These calculated values have been blurred a little, so none is exact.

The short answer is that the approximate r2SCAN+rVV10 with HSE06 band edges barrier height for holes going from the film to the substrate for polar orthorhombic ZrO₂(100)/orthorhombic SrCO₃(101) is about 0.26 eV.
The short answer is that the approximate r2SCAN+rVV10 with HSE06 band edges barrier height for holes going from the film to the substrate for tetragonal InGaP₂(001) [zincblende (100)]/hexagonal ZnS(10-10) [4H polytype] is about 1.0 eV.
The approximate r2SCAN+rVV10 with HSE06 band edges barrier height for holes going from the film to the substrate for P3121 BaZnO2(10-10) on R-3m KHoS2(0001) (remark: 4f levels left out) is -0.8 eV.
According to approximate r2SCAN+rVV10 with HSE06 band edges, the barrier height for holes going from the film to the substrate for wolframite-type InNbO₄(010)/trigonal CaCd₂Sb₂(0001) equals -4.0 eV.
System: orthorhombic SrCaSn(100)/cubic BeS(110); functional: approximate r2SCAN+rVV10 with HSE06 band edges; barrier height for holes going from the film to the substrate: 2.90 eV.
Approximate r2SCAN+rVV10 with HSE06 band edges puts the barrier height for holes going from the film to the substrate for tetragonal InGaSb₂(100) [zincblende (110)]/hexagonal BeO(10-10) at about 4.1 eV.
The table lists the approximate r2SCAN+rVV10 with HSE06 band edges barrier height for holes going from the film to the substrate for orthorhombic ScAlO₃(001)/cubic CuI(110) as -2.64 eV.
The approximate r2SCAN+rVV10 with HSE06 band edges prediction for the barrier height for holes going from the film to the substrate of P2/c YTaO4(001) on P21/c Bi2O3(010) is -1.35 eV.
In the case of rhombohedral Ba₃As₂O₈(01-12)/tetragonal ZnF₂(100), the barrier height for holes going from the film to the substrate from approximate r2SCAN+rVV10 with HSE06 band edges is about 2.3 eV.
